Surrogate-model predictions

ML-HSE06 predicts that Ga on O's site next to N on O's site in wurtzite ZnO has a stabilization energy of the pair in Ga_O(+2) + N_O(0) → Ga_O–N_O(+2) of 2.46 eV.

ML-estimated HSE06 predicts that a complex of a H atom at an interstitial site and a Na interstitial in diamond-cubic Ge [Fd-3m] has a binding energy (positive if they attract) (between neutral defects) of 1.36 eV.

surrogate HSE06 predicts that the nearest-neighbour configuration of the Si-on-N substitution and Na on the Al sublattice in wurtzite AlN [P63mc] has a binding energy (positive if they attract) (Na_Al(-1) + Si_N(+1) → Na_Al–Si_N(0)) of 2.71 eV.

surrogate HSE06 predicts that Zn on In's site next to interstitial Li in zinc-blende InP has a binding energy (positive if they attract) (Fermi level at mid-gap) of 0.45 eV.

surrogate HSE06 predicts that one Fe atom in an interstitial position directly beside one Si atom in place of a host Zr atom in monoclinic ZrO2 has a binding energy of the neutral pair of 0.98 eV.

surrogate HSE06 gives a single Mn interstitial with Al occupying one Si site as its nearest neighbour in silicon a complex binding energy with E_F at the conduction band's bottom of 0.55 eV.

ML-predicted HSE06 gives Y at a site normally held by Ga next to an interstitial Na atom in alpha-GaN a fixed-charge binding energy (q = +1) of 0.12 eV.

ML-predicted HSE06 predicts that the Mg_Si-Sb_Si pair in 4H-SiC has a binding energy (positive if they attract) (between neutral defects) of 2.93 eV.

ML-estimated HSE06 gives a single Cu atom replacing Al adjacent to Zn substituting for Al in zinc-blende AlAs a binding energy at E_F = the valence band's top of 0.12 eV.

ML-estimated HSE06 gives Sc substituting for Ga and the Sr_Ga substitutional defect side by side in β-Ga2O3 [C2/m] a binding energy (positive if they attract) (between neutral defects) of 0.1 eV.

ML-HSE06 gives B at a site normally held by Hf adjacent to As on the O sublattice in monoclinic HfO2 [P21/c] a binding energy (positive if they attract) (As_O(+3) + B_Hf(-1) → As_O–B_Hf(+2)) of 4.19 eV.

ML-predicted HSE06 predicts that a vacant O site next to a Mn_i interstitial in cuprite Cu2O has a complex binding energy for total charge +2 of 0.63 eV.

ML-predicted HSE06 predicts that the 1NN complex of a single Ti atom replacing Mo with Ti at a site normally held by Mo in bulk 2H-MoS2 has a binding energy (positive if they attract) (Fermi level at the valence band's top) of 0.12 eV.

ML-estimated HSE06 gives F on O's site next to interstitial N in θ-Al2O3 a pair binding energy for a Fermi level at the valence band's top of -1.2 eV.

surrogate HSE06 predicts that Fe on Be's site next to Zr on Be's site in wurtzite BeO has a neutral-state association energy of 1.25 eV.

ML-predicted HSE06 predicts that an interstitial Ni atom next to an interstitial Fe atom in rock-salt MgO has an energy gain upon Fe_i(0) + Ni_i(0) + e⁻ → Fe_i–Ni_i(-1) of 0.55 eV.